Task: estimate the ML-r²SCAN result for GaCdSc in P$\bar{6}$2m.
Answer: shear modulus 53 GPa

Task: estimate the ML model of a dielectric-dependent hybrid+SOC result for LaYO$_3$/PbZr$_{0.75}$Sn$_{0.25}$O$_3$ on a (001) KNbO$_3$ substrate (remark: this method failed a lab check).
Answer: hole barrier from the first layer into the second -0.6 eV

Q: What does ML-r²SCAN give for Hf3GaN2 in P63/mmc (remark: without LO-TO splitting)?
A: The top optical phonon is 541 cm⁻¹.

Q: What does ML-r²SCAN give for an isolated Si solute atom in Nb?
A: The heat of solution from its element is -1.1 eV.

Task: estimate the ML-r2SCAN, from the Fermi surface result for Ta3HfC4 in Pm-3m.
Answer: mean plasma frequency 7.5 eV

Q: What does ML-r2SCAN+rVV10 with HSE06 band edges give for a CoSn (0001) (P6/mmm)/LaTaO$_4$ (100) (P2$_1$/c) stack, coincidence cell 2 (remark: this method failed a lab check)?
A: The electron barrier is 1.1 eV.

Q: What does ML-r²SCAN give for Sn$_2$Rh$_3$Ag in P6/mmm?
A: The predicted band gap is 0.0 eV.

Task: estimate the ML-r2SCAN+rVV10 result for K$_4$GeSiSe$_6$ in P1.
Answer: mean electron mass 1.5 electron masses